Machine-learning estimates, not calculations

We ran surrogate r²SCAN+rVV10 on Fm-3m Al(100) on Fd-3m Fe3O4(110) and found that its interfacial work of separation is 2.02 J/m2. We ran surrogate r²SCAN+rVV10 on Pm-3m NbIr3(100) on R-3m Ti8C5(01-12) and found that its interfacial work of separation is 4.73 J/m2. When TaN(10-11) (P-62m) with a Hf2Ge(211) overlayer is calculated with surrogate r²SCAN+rVV10, the interfacial work of separation is 3.82 J/m2. We ran surrogate r²SCAN+rVV10 on Sr2TiO4(110) with an In(101) overlayer (remark: this method failed a lab check: work of separation) and found that its interfacial work of separation is 0.64 J/m2. When R-3c LaAlO3(11-20) on Fm-3m KCl(110) is calculated with surrogate r²SCAN+rVV10, the interfacial work of separation is 0.54 J/m2. When Pt(111) with a LaTe(100) overlayer is calculated with surrogate r²SCAN+rVV10, the interfacial work of separation is 3.05 J/m2. We ran surrogate r²SCAN+rVV10 on PdCoO2(0001) with a V(100) overlayer and found that its interfacial work of separation is 5.53 J/m2. When Sr2Nb2O7(010) with a LaLuO3(100) overlayer is calculated with surrogate r²SCAN+rVV10, the interfacial work of separation is 1.19 J/m2. When Fm-3m TbAs(100) on R-3m LiRhO2(10-14) is calculated with surrogate r²SCAN+rVV10 (remark: this method failed a lab check: work of separation), the interfacial work of separation is 1.9 J/m2. When Co(0001) in contact with tugarinovite-type WO2(100) is calculated with surrogate r²SCAN+rVV10 (remark: this method has passed no lab check, and failed one on pairs that react), the interfacial work of separation is 2.25 J/m2. When BiNbO4(010) with a Sn(100) overlayer is calculated with surrogate r²SCAN+rVV10 (remark: this method failed a lab check: work of separation), the interfacial work of separation is 0.33 J/m2. We ran surrogate r²SCAN+rVV10 on CoSi2(111) with a TiTc(111) overlayer and found that its interfacial work of separation is 4.66 J/m2. We ran surrogate r²SCAN+rVV10 on Ru(10-11) with a Pb(111) overlayer and found that its interfacial work of separation is 2.81 J/m2. When CsBr(110) with a CuInSe2(110) overlayer is calculated with surrogate r²SCAN+rVV10, the interfacial work of separation is 0.35 J/m2. When CsBr(100) with a GdInO3(10-10) overlayer is calculated with surrogate r²SCAN+rVV10, the interfacial work of separation is 0.51 J/m2. When Pb2O3(10-1) with an orthorhombic CaSnO3(010) overlayer is calculated with surrogate r²SCAN+rVV10, the interfacial work of separation is 1.32 J/m2. When Im-3m V(100) on I4/mmm K2MgH4(001) is calculated with surrogate r²SCAN+rVV10 (remark: this method failed a lab check: work of separation), the interfacial work of separation is 0.45 J/m2. When SrO(100) with a Ni2Ge(001) overlayer is calculated with surrogate r²SCAN+rVV10 (remark: this method failed a lab check: work of separation), the interfacial work of separation is 1.31 J/m2. We ran surrogate r²SCAN+rVV10 on NiGe(011) with a FePt(001) overlayer and found that its interfacial work of separation is 3.06 J/m2. We ran surrogate r²SCAN+rVV10 on YB12(111) with a Pt(100) overlayer and found that its interfacial work of separation is 5.15 J/m2. We ran surrogate r²SCAN+rVV10 on Pm-3m TbMg(100) on Pm-3m ZrRu(100) and found that its interfacial work of separation is 3.71 J/m2. We ran surrogate r²SCAN+rVV10 on Li(111) with a Ti3AlC2(0001) overlayer and found that its interfacial work of separation is 1.85 J/m2. We ran surrogate r²SCAN+rVV10 on HgCdTe2(100) [zincblende (110)] with a trigonal Si3N4(10-10) overlayer and found that its interfacial work of separation is 0.9 J/m2. When YMg(100) with a PdCu3(111) overlayer is calculated with surrogate r²SCAN+rVV10, the interfacial work of separation is 3.04 J/m2.